Neural-network predictions for real and hypothetical materials (not first-principles results).

[ML-r2SCAN + SOC] NiCu2SiO5 (C2/m, #12): valence-band spin-splitting energy = 0.01 meV
[ML-r2SCAN + SOC] AgYScPO6 (Cmm2): valence-band spin-splitting energy = 1.10 meV
[ML-r2SCAN + SOC] InLaTe3 (C2/m, #12): valence-band spin-splitting energy = 0.00 meV
[ML-r2SCAN + SOC] SnCaS3 (R-3, #148): valence-band spin-splitting energy = 0.00 meV
[ML-r2SCAN + SOC] Sn2Sb4AuI11 (P-1, #2): valence-band spin-splitting energy = 0.00 meV
[ML-r2SCAN + SOC] Be2Rb4K2O5 (C2/m, #12): valence-band spin-splitting energy = 0.00 meV
[ML-r2SCAN + SOC] PuAcLi2O6 (R-3, #148): valence-band spin-splitting energy = 0.00 meV
[ML-r2SCAN + SOC] SrCa3P4PbS12O4 (Pbcn, #60): valence-band spin-splitting energy = 0.00 meV